Predictions of a model fitted to DFT (not calculations).

compound & space group & system & theory & remark & result \\
\hline
junction between Cd$_{0.5625}$Zn$_{0.4375}$Se and InSb$_{0.125}$As$_{0.875}$, coherently strained to (001)-oriented GaSb & - & - & ML-HSE06+SOC & this method failed a lab check & conduction band offset of InAs$_{0.875}$Sb$_{0.125}$ with respect to Zn$_{0.4375}$Cd$_{0.5625}$Se -0.5 eV \\
Sr$_{10}$CaW$_3$O$_{20}$ & Pnma, orthorhombic & - & ML-DFT-r2SCAN & - & hole effective mass m$_p$* 8 m_0 \\
Ag$_5$Sb$_{10}$Pd$_6$Rh$_4$ & C2/m, monoclinic & - & ML-DFT-r2SCAN & - & ΔH$_f$ -0.3 eV per atom \\
lanthanum(001) on hafnium disilicide (101) & - & - & ML-r²SCAN+rVV10 & this method failed a lab check & interfacial cleavage energy 2.8 J/m² \\
FePtTl$_{12}$ & Amm2, orthorhombic & - & ML-DFT-r2SCAN & - & ρ(300 K) 76 μΩ cm \\
ClF3 & R-3 & - & ML-HSE06+D3 & - & estimated bandgap energy 5.0 eV \\
amorphous In59Zn25Ga10Ta6 oxide & - & - & ML-r²SCAN+rVV10 & a learned potential made the glass & modulus of elasticity 105 GPa \\
rhenium diboride/germanium(110) & - & - & ML-DFT-r2SCAN & - & specific interfacial energy 2.6 J/m² \\
InNbSbF$_6$ & P3, trigonal & - & ML-DFT-HSE06 & - & optical permittivity ε$_{opt}$ 3.4 \\
SrIn$_2$P$_2$(10$\bar{1}$2) (P6$_3$/mmc)/BaAu$_2$P$_4$(001) (Fddd) interface & - & - & ML-r²SCAN+rVV10 with HSE06 band edges & - & valence band offset of SrIn$_2$P$_2$ with respect to BaAu$_2$P$_4$ 0.5 eV \\
amorphous germanium-antimony-sulfur (22 at.% Ge, 15 at.% Sb and 63 at.% S) & - & - & ML-r²SCAN+D3 & a learned potential made the glass & energy of formation (E$_{form}$) -0.3 eV per atom \\
CrGe$_3$Se$_2$S$_3$ & Cmc2$_1$, orthorhombic & - & ML-r²SCAN+rVV10 & - & ΔH$_f$ -0.4 eV per atom \\
fcc platinum & - & isolated Co impurity & ML-DFT-r2SCAN & - & solution enthalpy referenced to the pure solute element -0.6 eV \\
HgAl$_2$Te$_4$ & I$\bar{4}$, tetragonal & - & ML-DFT-r2SCAN & without LO-TO splitting & highest phonon wavenumber at q = 0 (without LO–TO splitting) 326 cm⁻¹ \\
NbRh on amorphous Al2O3 & - & - & ML-DFT-r2SCAN & a learned potential made the glass; this method failed a lab check & WF_eff 4.1 eV \\
KGdZnTe$_3$ & Cmcm, orthorhombic & - & ML-GW (G0W0@HSE06) & - & estimated bandgap energy 2.8 eV \\
SrCa$_2$ZnO$_4$ & Cmcm, orthorhombic & - & ML-DFT-r2SCAN & - & electron band mass 0.5 m_0 \\
RaAg$_2$GeS$_4$ & I$\bar{4}$2m, tetragonal & evaluated at temperature T = 300 K & ML-r²SCAN+rVV10 & - & lattice thermal conductivity κ$_l$ in the absence of isotopic disorder 0.9 W/m-K \\
CsHg$_3$Cd$_3$GeSb$_3$Se$_{12}$ & R3, rhombohedral & temperature: 300 & ML-r²SCAN+rVV10 & - & average LTC at 300 K excluding isotope scattering, from r2SCAN Boltzmann transport calculations 0.30 W/m-K \\
Rb$_3$LaY$_2$Te$_6$ & C2/m, monoclinic & - & ML-r²SCAN+rVV10 & - & ΔH$_f$ -1.7 eV per atom \\
Na$_7$AgP$_8$H$_{21}$N$_7$O$_{24}$ & P2$_1$, monoclinic & - & ML-DFT-r2SCAN & - & bulk modulus B$_0$ 36 GPa \\
amorphous Hf69Sn31 oxide & - & - & ML-DFT-r2SCAN & a learned potential made the glass & DC dielectric constant 17 \\
amorphous Fe58P26Ti16 & - & - & ML-DFT-r2SCAN & a learned potential made the glass & formation energy relative to the pure elements -0.3 eV per atom \\
Li2TcCl6 & R-3 & - & ML-r²SCAN+rVV10 & - & electron band mass 6 m_0 \\